InAl7O12 [R-3], (10-11) surface, from the bulk band edges
functional: ML-r2SCAN
ionization energy: 7.4 eV

AuAlSi2 [Pm]
functional: ML-r2SCAN
E<sub>f</sub>: 0.0 eV atom⁻¹

magnesium titanium oxide Mg<sub>2</sub>TiO<sub>4</sub> [P4<sub>1</sub>22, #91], N<sub>O</sub> defect, at the chemical potential limit most favorable to the defect
functional: ML-r2SCAN with HSE06 band edges
remark: further charges may be stable
formation energy with the Fermi level at midgap: 2.2 eV

HgSb<sub>3</sub>C<sub>8</sub>K<sub>8</sub>H<sub>20</sub>F<sub>24</sub> [P1, #1]
functional: ML-r2SCAN+rVV10
E<sub>f</sub>: -1.6 eV atom⁻¹

La2SnTe5 [Pbam]
functional: ML-HSE06
estimated E<sub>gap</sub>: 0.0 eV

TaIr3 on GaAs(001)
functional: ML-r2SCAN with HSE06 band edges
remark: this method failed a lab check
Schottky barrier height for electrons: 0.6 eV

cubic TiRu (110)/tetragonal ZrO<sub>2</sub> (100)
functional: ML-r2SCAN+rVV10 with HSE06 band edges
remark: this method failed a lab check
Schottky barrier height for electrons: 1.2 eV

lithium tantalum osmium silicide LiTaOsSi [P3<sub>1</sub>, #144], (10-10) surface, from the bulk band edges
functional: ML-HSE06
ionization energy: 3.8 eV

strontium oxide SrO<sub>2</sub> [I4/mmm, #139], (001) surface
functional: ML-r2SCAN+U+rVV10
ionization energy: 5.2 eV

Pt2Te3 on Si(111)
functional: ML-r2SCAN with HSE06 band edges
remark: this method failed a lab check
Schottky barrier height for electrons: 0.7 eV

BeSiB<sub>2</sub>N<sub>4</sub> [I-42m, #121]
functional: ML-PBEsol
rigidity modulus: 239 GPa

amorphous Si0.9Y0.1O1.95 on GaN
functional: ML-r2SCAN with hybrid band edges
remark: a learned potential made the glass; this method failed a lab check
ΔE<sub>c</sub> (Si<sub>0.9</sub>Y<sub>0.1</sub>O<sub>1.95</sub> relative to GaN): 3.8 eV

P-6m2 TaN(10-10) on Fm-3m ZrO2(111)
functional: ML-r2SCAN+rVV10 with HSE06 band edges
remark: this method failed a lab check
Schottky barrier height for electrons: 2.0 eV

manganese iron silicide MnFe<sub>14</sub>Si [P4/mmm, #123]
functional: ML-r2SCAN
remark: without LO-TO splitting
highest optical phonon frequency at Γ: 335 cm^-1

ordered Mg<sub>0.5</sub>Cd<sub>0.5</sub>Te<sub>0.875</sub>S<sub>0.125</sub> [P2<sub>1</sub>, #4]
functional: ML-HSE06
estimated E<sub>gap</sub>: 2.5 eV

Al (001)/GaPO<sub>4</sub> (01−12) (berlinite structure) stack
functional: ML-r2SCAN+rVV10 with HSE06 band edges
Schottky barrier height for electrons: 1.9 eV